non-crystalline SiYON (22.2 at.% Si, 17.4 at.% Y, 40.5 at.% O and 19.9 at.% N) was studied in an ML model of a learned potential, where its density equals 3.95 g/cm³. Within ML-r2SCAN meta-GGA, SrBaO2 in I41/amd is found to have a static dielectric constant of 36.3. Within ML-r2SCAN meta-GGA, the (20-1) surface of EuCr(PO4)2 in C2/c is found to have a surface energy of 0.84 J/m². Within ML-r²SCAN+D3, amorphous Ge31Sn11Ga4S47As7 (remark: a learned potential made the glass) is found to have a formation energy of -0.25 eV/atom. The (001) facet of Sr4GeMoO8 in No. 10 (from the bulk band edges) was studied in ML-r²SCAN+U, where its ionization potential equals 2.49 eV. Mg in hcp Co at 500 K was studied in ML-r2SCAN meta-GGA, where its free energy of segregation to grain boundaries equals -0.47 eV. monolayer PdSe2 on W(100) was studied in ML-r²SCAN+rVV10 with HSE06 band edges (remark: this method failed a lab check), where its electron barrier equals 1.27 eV. Ce3Cr3Si6Ni6As4Rh in No. 2 was studied in ML-r2SCAN meta-GGA, where its plasma frequency equals 1.44 eV. U2HfCo2 in Immm was studied in ML-r2SCAN meta-GGA, where its shear modulus equals 38.6 GPa. Within ML-r²SCAN+rVV10, amorphous In36Ge10S11Se43 (remark: a learned potential made the glass) is found to have a density of 5.33 g/cm³. Within ML-r2SCAN meta-GGA, Ga2Pt2Ba in No. 139 is found to have a formation energy of -0.84 eV per atom. Within ML-r²SCAN+U, AlNiNaF6 in No. 102 is found to have a shear modulus of 40.1 GPa.